Estimates, from a fitted model

Columns: ML-estimated bandgap [eV]; ML-estimated Debye temperature [K]; ML-estimated isotropic shear modulus [GPa]; ML-estimated bulk modulus K [GPa]; ML-estimated formation energy [eV/atom]
Nd4YSi3AgS14: 2.65 299 30 64 -1.69
Rb2PbBr3I3: 1.74 106 5.6 12.3 -1.16
Cs7In3Te8: 2.30 112 6.7 13.3 -1.03
ScCu0.85Ag0.15P2Se6: 1.53 191 16 33.0 -0.64
BaGeN2: 3.27 344 44 102 -0.75
In0.1Ga0.48As0.52P0.9: 1.16 330 37 61 -0.26
SiS2O6: 6.77 389 22 24.1 -1.77
CsPrSiO4: 6.26 334 36 70 -3.26
Sn0.8Ge0.2Se: 0.90 189 17 34.3 -0.41
GdMoO4: 1.54 425 60 134 -2.86
Ca2TiS2O2: 2.08 400 35 77 -2.73
Li4.38Cr0.62TeO6: 2.71 578 61 93 -2.06
La9Mo5Cl9O22: 2.20 325 38 83 -2.96
Ca2CdO6S: 5.01 401 36 87 -2.44
Zn3SO6: 5.12 376 30 79 -1.77
Ba2Si4H2O9: 6.73 381 31 54 -2.84
ordered AgSe0.5S1.5: 1.85 177 11 31.4 -0.10
HgCd2ZnSe4: 1.15 186 18 53 -0.62
ordered TiZn0.5Hg0.5Sb2: 0.32 226 29 71 -0.30
Ho1.94Nd0.06O3 [I213]: 5.43 390 66 149 -3.90
Ga0.71Cu0.735Ge0.285Se0.4S1.6: 2.04 308 31 67 -0.64
SrRbScSe3: 2.41 219 22 36.6 -1.97
Cl2Zn2O7: 6.75 322 19 38.3 -0.58
BaLa2NiO5: 2.33 333 57 110 -2.99